Machine-learning estimates for materials that may not exist.

With ML-r2SCAN+rVV10, we obtain for the (210) surface plane of vanadium telluride V3Te (space group Pm-3n) a surface energy σ of 2.25 J/m2.
Calculations on Mg5TiMnRh5 intermetallic (space group P21/m) with ML-r2SCAN yield a bulk elastic modulus of 118 GPa.